Al3InPt2Sc2 in #8; ML-r2SCAN; resistivity times mean free path along worst axis: 28 ×10⁻¹⁶ Ω m²
Cu6CoIn2La4Ca8Ba3 in #115; ML-r2SCAN; interband ε2 (2 eV): 12
PaCsGeO5 in #15; ML-r2SCAN+SOC; valence spin splitting coefficient α: 0.000 eV Å
KLaMgCl6 in R32; ML-r2SCAN+rVV10; distance to the next valence band: 0.00 eV
Al4AgGaY2 in #38; ML-r2SCAN; hydrostatic bulk modulus: 84 GPa
barium molybdate (BaMoO4) in #141; ML-r2SCAN; highest polar longitudinal frequency: 919 cm-1
ZnHf4As3 in P63/mmc, neutral Zn vacancy; ML-r2SCAN; change of the net moment by a vacancy: 0.00 μB
CdSrTeSe in #160; ML-r2SCAN+rVV10; volume: 34 Å³ per atom